Surrogate-model predictions

Task: estimate the ML-r2SCAN+rVV10 result for a film of Pbca HfO2 (010) on P-31m CaSb2O6 (10-12).
Answer: work of separation 1.74 J/m²

Q: What does ML-r2SCAN+rVV10 give for Y (0001)/Li2O (111) (antifluorite structure) (remark: this method failed a lab check: a work of adhesion's change between two substrates)?
A: The work of separation is 0.58 J/m².